Surrogate-model predictions

According to ML-DFT-HSE06, a native O interstitial next to Mg substituting for Hf in polar orthorhombic HfO2 (Pca21) has a binding energy Eb for (Mg_Hf-O_i) (q = +1) formed from Mg_Hf (q = 0) + O_i (q = +1) (energy cost of separating the pair) of 1.76 eV.
According to ML-estimated DFT-HSE06, S substituting for O next to Ca substituting for Al in alpha-Al2O3 (R-3c) has a binding energy Eb for neutral pair from neutral constituents (energy cost of separating the pair) of 1.72 eV.
At the surrogate DFT-HSE06 level, a Fe interstitial next to La substituting for Ti in tetragonal TiSrO3 shows a binding energy Eb for (La_Ti-Fe_i) (q = +2) formed from La_Ti (q = -1) + Fe_i (q = +3) (energy cost of separating the pair) of 0.26 eV.
At the surrogate DFT-HSE06 level, P substituting for C next to Ba substituting for C in 3C-SiC (F-43m) shows a binding energy Eb for (Ba_C-P_C) (q = 0) formed from Ba_C (q = -1) + P_C (q = +1) (energy cost of separating the pair) of 0.48 eV.
At the surrogate DFT-HSE06 level, a F interstitial next to a Co interstitial in MgO (Fm-3m) shows a binding energy Eb for (Co_i-F_i) (q = -2) formed from Co_i (q = -1) + F_i (q = -1) (energy cost of separating the pair) of 0.1 eV.
According to ML-predicted DFT-HSE06, Sr on Zr's site next to Ti on Hf's site in HfZrO4 (Pc) (an ordered alloy) has a binding energy Eb for (Sr_Zr-Ti_Hf) (q = -3) formed from Sr_Zr (q = -2) + Ti_Hf (q = -1) (energy cost of separating the pair) of -0.13 eV.
At the estimated DFT-HSE06 level, a Li interstitial next to Ti substituting for Ga in hexagonal GaN shows a binding energy Eb for (Ti_Ga-Li_i) (q = +2) formed from Ti_Ga (q = +1) + Li_i (q = +1) (energy cost of separating the pair) of -0.38 eV.
At the estimated DFT-HSE06 level, N on O's site next to Zn on Si's site in α-quartz SiO2 (P3221) shows a binding energy Eb for (N_O-Zn_Si) (q = 0) formed from N_O (q = 0) + Zn_Si (q = 0) (energy cost of separating the pair) of 2.73 eV.
According to estimated DFT-HSE06, a Fe interstitial next to a substitutional Te atom in diamond cubic Si (Fd-3m) has a binding energy Eb for (Te_Si-Fe_i) (q = +1) formed from Te_Si (q = +1) + Fe_i (q = 0) (energy cost of separating the pair) of 0.31 eV.
At the ML-predicted DFT-HSE06 level, a Cr interstitial next to Li substituting for Al in wurtzite AlN (P63mc) shows a binding energy Eb for Fermi energy at the valence band edge (energy cost of separating the pair) of 1.91 eV.
At the ML-DFT-HSE06 level, a F interstitial next to Si substituting for Ga in beta-Ga2O3 shows a binding energy Eb for neutral pair from neutral constituents (energy cost of separating the pair) of 3.21 eV.
According to estimated DFT-HSE06, Nb substituting for Si next to As substituting for N in sinoite (Si2N2O) has a binding energy Eb for (As_N-Nb_Si) (q = +2) formed from As_N (q = +1) + Nb_Si (q = +1) (energy cost of separating the pair) of -0.25 eV.